Estimates, from a fitted model

For each compound: ML-estimated band gap [eV]; ML-estimated bulk modulus K [gigapascals]
Ag2BaGeTe4, 0.9 30.1
CrCa2O5, 2.1 62
Tl2GaBiTe4, 0.48 24.5
Sr4Ta2MoO12, 3.4 110
Ba0.25Sr0.75O, 4.8 87
YB(SbO4)2, 3.6 133
BaZrSiO5, 5.5 102
EuCAgO4, 3.1 91
Ba1.224Ca0.5H2.447I, 3.1 26.8
Ba2YV5Pb8O24, 2.8 53
Li0.95Zn0.05Ge1.97Ga0.03N3 (Cmc21, No. 36), 3.8 140
Na0.05Li0.95CdP, 1.3 57
Ba2NiO6N, 2.1 78
CaSrSF, 2.7 62
CdSO3, 4.6 52
Ga1.7Cu1.9S1.1, 1.4 79